Crystal; Method; Remark; Gravimetric density [g/cc]
amorphous Al61Zr20Hf19 oxynitride with 50% N; ML-r²SCAN+rVV10; a learned potential made the glass; 5.25